crystal, space group, theory, result
Ba2CaF6, P21/c, ML-r²SCAN shifted to the HSE06 gap, "ideal solar cell efficiency η (thickness L = 0.5 μm, direct absorption) 0 %"
SrCa2In9Ir2W3, I4mm, ML-r²SCAN, Q_LSP (−ε′/ε″) at 633 nm 0.1
BPSe, P21/c, ML-r²SCAN shifted to the HSE06 gap, "ideal solar cell efficiency η (thickness L = 0.5 μm, direct absorption) 9 %"
As1 Cl12 Cs4 Sb1, I4_1/amd, ML-r²SCAN+rVV10, B/G 1.9